Surrogate-model predictions

Within ML-r2SCAN+rVV10, tetragonal NiSi3P4 (100) on top of cubic calcium telluride (100) is found to have a work of interfacial separation of 0.37 J m⁻².

cubic V3Ge (111) on top of tetragonal tin (101) was studied in ML-r2SCAN+rVV10, where its work of interfacial separation equals 2.99 J m⁻².

Within ML-r2SCAN+rVV10, Pnma HfSi(110) on P-43m Cu3TaS4(100) (remark: this method failed a lab check: work of separation) is found to have a work of interfacial separation of 1.37 J m⁻².

Within ML-r2SCAN+rVV10, trigonal tantalum hemicarbide (01-11) on top of β-Mo2N (100) is found to have a work of interfacial separation of 4.17 J m⁻².

L12 ThRh3 (100) on top of bcc niobium (110) was studied in ML-r2SCAN+rVV10, where its work of interfacial separation equals 5.34 J m⁻².

tetragonal copper aluminum diselenide (110) on top of monoclinic zinc pyrovanadate (021) was studied in ML-r2SCAN+rVV10, where its work of interfacial separation equals 0.92 J m⁻².

lithium chloride (110) (rock salt type) with a Cu3Au (111) overlayer was studied in ML-r2SCAN+rVV10 (remark: this method failed a lab check: a work of adhesion's change between two substrates), where its work of separation (WoS) equals 0.44 J m⁻².

cubic zinc gallate (110) on top of orthorhombic strontium pyroniobate (010) was studied in ML-r2SCAN+rVV10, where its work of interfacial separation equals 1.02 J m⁻².

Within ML-r2SCAN+rVV10, Zr-ended calcium zirconate (010) (orthorhombic perovskite type) with a rhenium (0001) overlayer (remark: this method failed a lab check: a work of adhesion's change between two substrates) is found to have a work of separation (WoS) of 1.58 J m⁻².

Within ML-r2SCAN+rVV10, triclinic Bi4O7 (010) on top of wurtz-stannite Cu2HgSiSe4 (010) is found to have a work of interfacial separation of 0.39 J m⁻².

Within ML-r2SCAN+rVV10, P63/mmc Co(10-10) on F-43m GaSb(110) (remark: this method failed a lab check: work of separation) is found to have a work of interfacial separation of 2.06 J m⁻².

tetragonal V3B2 (201) on top of cubic lanthanum oxide (110) was studied in ML-r2SCAN+rVV10 (remark: this method failed a lab check: work of separation), where its work of interfacial separation equals 1.85 J m⁻².

Within ML-r2SCAN+rVV10, hexagonal vanadium aluminum carbide (0001) on top of B2 TbMg (110) is found to have a work of interfacial separation of 2.99 J m⁻².

hexagonal YGa2 (11-20) on top of fcc palladium (111) was studied in ML-r2SCAN+rVV10, where its work of interfacial separation equals 4.06 J m⁻².

Within ML-r2SCAN+rVV10, strontium stannate (001) (orthorhombic perovskite type) with a cobalt aluminide (110) overlayer (remark: this method failed a lab check: a work of adhesion's change between two substrates) is found to have a work of separation (WoS) of 2.42 J m⁻².

B2 YAg (100) on top of orthorhombic potassium trisulfide (110) was studied in ML-r2SCAN+rVV10 (remark: this method failed a lab check: work of separation), where its work of interfacial separation equals 3.58 J m⁻².

cubic indium antimonide (110) on top of rhombohedral NaTmS2 (10-14) was studied in ML-r2SCAN+rVV10, where its work of interfacial separation equals 0.47 J m⁻².

fcc gold (100) on top of cubic rhodium silicide (110) was studied in ML-r2SCAN+rVV10, where its work of interfacial separation equals 2.59 J m⁻².

tetragonal Hf2Ge (101) on top of hexagonal boron nitride (0001) was studied in ML-r2SCAN+rVV10 (remark: this method failed a lab check: work of separation), where its work of interfacial separation equals 0.38 J m⁻².

tetragonal dititanium nitride (110) on top of tetragonal yttrium disilicide (101) was studied in ML-r2SCAN+rVV10, where its work of interfacial separation equals 3.8 J m⁻².

tetragonal tantalum tetratelluride (100) on top of cubic iron (110) was studied in ML-r2SCAN+rVV10, where its work of interfacial separation equals 1.6 J m⁻².

MAX-phase Ti2AlN (0001) on top of orthorhombic hafnium pentatelluride (010) was studied in ML-r2SCAN+rVV10, where its work of interfacial separation equals 2.19 J m⁻².

Within ML-r2SCAN+rVV10, D8m pentavanadium trisilicide (110) on top of cementite-type Cr3C (010) is found to have a work of interfacial separation of 5.61 J m⁻².

Within ML-r2SCAN+rVV10, rhombohedral KDyS2 (10-14) on top of rhombohedral KPrS2 (10-14) is found to have a work of interfacial separation of 1.15 J m⁻².

Within ML-r2SCAN+rVV10, bcc lithium (110) on top of fcc rhodium (100) is found to have a work of interfacial separation of 3.35 J m⁻².

tetragonal Ir3Si (101) on top of hcp lutetium (0001) was studied in ML-r2SCAN+rVV10, where its work of interfacial separation equals 4.98 J m⁻².

Within ML-r2SCAN+rVV10, orthorhombic molybdenum trioxide (100) on top of chalcopyrite magnesium germanium arsenide (001) is found to have a work of interfacial separation of 1.05 J m⁻².

Within ML-r2SCAN+rVV10, I-42d ZnSnP2(100) on F-43m AlP(110) is found to have a work of interfacial separation of 1.1 J m⁻².

hexagonal tantalum disilicide (0001) on top of orthorhombic Y4C5 (010) was studied in ML-r2SCAN+rVV10, where its work of interfacial separation equals 3.16 J m⁻².

Within ML-r2SCAN+rVV10, calcium tungstate (112) (scheelite type) with a CuPd (110) overlayer (remark: this method failed a lab check: a work of adhesion's change between two substrates) is found to have a work of separation (WoS) of 0.79 J m⁻².

Within ML-r2SCAN+rVV10, fcc cobalt (111) on top of cubic iron rhodium (110) is found to have a work of interfacial separation of 4.78 J m⁻².

orthorhombic Cu3Sn (021) on top of bcc niobium (110) was studied in ML-r2SCAN+rVV10, where its work of interfacial separation equals 3.36 J m⁻².